Rough figures, taken from calculations and perturbed at random

formula	system	functional	remark	result
polar orthorhombic HfO2	-4 state of the Si_Hf-V_Hf pair	approximate r2SCAN	-	energy barrier for diffusion (excluding formation) (along [1 0 0]) 2.98 eV
3C-SiC	N at a site normally held by C paired with the Al-on-Si substitution at nearest-neighbour distance	approximate HSE06	Al_Si(0) may not be converged	binding energy (positive if they attract) (between neutral defects) 3.14 eV